# A fitted model's guesses for real and hypothetical materials (not calculations)

With ML-DFT-r2SCAN, we obtain for a LaIr/amorphous Al₂O₃ stack (remark: a learned potential made the glass) a unrelaxed work of separation of 2.25 J/m².

Calculations on a crystalline PtRu/amorphous ZrO₂ stack with ML-DFT-r2SCAN (remark: a learned potential made the glass) yield a unrelaxed work of separation of 1.59 J/m².

Calculations on largely disordered Mo3Ca on amorphous HfO2 with 2 O/nm² between them with ML-DFT-r2SCAN (remark: a learned potential made the glass) yield a unrelaxed work of separation of 3.50 J/m².

Calculations on a RuTa/amorphous Al₂O₃ stack, with 7 interfacial O atoms per nm² with ML-DFT-r2SCAN (remark: a learned potential made the glass) yield a unrelaxed work of separation of 2.23 J/m².

With ML-DFT-r2SCAN, we obtain for an In₃Hf/amorphous Al₂O₃ stack (remark: a learned potential made the glass) a unrelaxed work of separation of 0.63 J/m².

Calculations on a Mo₃Lu/amorphous ZrO₂ stack, with 7 interfacial O atoms per nm² with ML-DFT-r2SCAN (remark: a learned potential made the glass) yield a unrelaxed work of separation of 3.83 J/m².

With ML-DFT-r2SCAN, we obtain for a SrIr/amorphous HfSiO₄ stack, with 4.5 interfacial O atoms per nm² (remark: a learned potential made the glass) a unrelaxed work of separation of 2.01 J/m².

With ML-DFT-r2SCAN, we obtain for a largely disordered Pb/amorphous HfSiO₄ stack (remark: a learned potential made the glass) a unrelaxed work of separation of 0.23 J/m².

With ML-DFT-r2SCAN, we obtain for a Zr₃Bi/amorphous Al₂O₃ stack (remark: a learned potential made the glass) a unrelaxed work of separation of 1.38 J/m².

With ML-DFT-r2SCAN, we obtain for Nb3Ir on amorphous SiO2 (remark: a learned potential made the glass) a unrelaxed work of separation of 2.04 J/m².

With ML-DFT-r2SCAN, we obtain for an Os₃Ni/amorphous SiO₂ stack (remark: a learned potential made the glass) a unrelaxed work of separation of 0.80 J/m².

Calculations on a crystalline Hf₃YC₄/amorphous HfO₂ stack with ML-DFT-r2SCAN (remark: a learned potential made the glass) yield a unrelaxed work of separation of 3.58 J/m².

With ML-DFT-r2SCAN, we obtain for an AgLa/amorphous Al₂O₃ stack (remark: a learned potential made the glass) a unrelaxed work of separation of 2.70 J/m².

With ML-DFT-r2SCAN, we obtain for Cd3Si on amorphous ZrO2 with 2 O/nm² between them (remark: a learned potential made the glass) a unrelaxed work of separation of 2.07 J/m².

With ML-DFT-r2SCAN, we obtain for Cd3Ta on amorphous Al2O3 (remark: a learned potential made the glass) a unrelaxed work of separation of 0.67 J/m².

With ML-DFT-r2SCAN, we obtain for a crystalline Hf₃WC₄/amorphous SiO₂ stack (remark: a learned potential made the glass) a unrelaxed work of separation of 1.07 J/m².

Calculations on crystalline Mg3AlN4 on amorphous Al2O3 with 4.5 O/nm² between them with ML-DFT-r2SCAN (remark: a learned potential made the glass) yield a unrelaxed work of separation of 3.28 J/m².

Calculations on a largely disordered Zr₃Nb/amorphous Al₂O₃ stack, with 7 interfacial O atoms per nm² with ML-DFT-r2SCAN (remark: a learned potential made the glass) yield a unrelaxed work of separation of 2.53 J/m².

Calculations on crystalline La on amorphous ZrO2 with 7 O/nm² between them with ML-DFT-r2SCAN (remark: a learned potential made the glass) yield a unrelaxed work of separation of 4.14 J/m².

Calculations on Mo3Nb on amorphous HfO2 with ML-DFT-r2SCAN (remark: a learned potential made the glass) yield a unrelaxed work of separation of 2.79 J/m².

With ML-DFT-r2SCAN, we obtain for a RuIn/amorphous HfSiO₄ stack (remark: a learned potential made the glass) a unrelaxed work of separation of 0.31 J/m².

Calculations on a crystalline Ta₃WC₄/amorphous ZrO₂ stack with ML-DFT-r2SCAN (remark: a learned potential made the glass) yield a unrelaxed work of separation of 2.03 J/m².

Calculations on an Os₃Ta/amorphous HfO₂ stack with ML-DFT-r2SCAN (remark: a learned potential made the glass) yield a unrelaxed work of separation of 2.88 J/m².

Calculations on a crystalline ReMo/amorphous ZrO₂ stack, with 4.5 interfacial O atoms per nm² with ML-DFT-r2SCAN (remark: a learned potential made the glass) yield a unrelaxed work of separation of 3.04 J/m².

Calculations on a crystalline Hf₃V/amorphous Al₂O₃ stack with ML-DFT-r2SCAN (remark: a learned potential made the glass) yield a unrelaxed work of separation of 4.21 J/m².

Calculations on a Fe₃Ti/amorphous HfSiO₄ stack with ML-DFT-r2SCAN (remark: a learned potential made the glass) yield a unrelaxed work of separation of 2.19 J/m².

With ML-DFT-r2SCAN, we obtain for AgAl on amorphous HfSiO4 (remark: a learned potential made the glass) a unrelaxed work of separation of 0.85 J/m².

Calculations on crystalline Nb3CrC4 on amorphous ZrO2 with 2 O/nm² between them with ML-DFT-r2SCAN (remark: a learned potential made the glass) yield a unrelaxed work of separation of 3.34 J/m².

Calculations on a largely disordered Y₃Rh/amorphous HfO₂ stack with ML-DFT-r2SCAN (remark: a learned potential made the glass) yield a unrelaxed work of separation of 3.99 J/m².

With ML-DFT-r2SCAN, we obtain for HfNb on amorphous Al2O3 (remark: a learned potential made the glass) a unrelaxed work of separation of 3.61 J/m².

With ML-DFT-r2SCAN, we obtain for an AgSi/amorphous ZrO₂ stack, with 4.5 interfacial O atoms per nm² (remark: a learned potential made the glass) a unrelaxed work of separation of 3.07 J/m².

With ML-DFT-r2SCAN, we obtain for an AlPt/amorphous Al₂O₃ stack (remark: a learned potential made the glass) a unrelaxed work of separation of 1.76 J/m².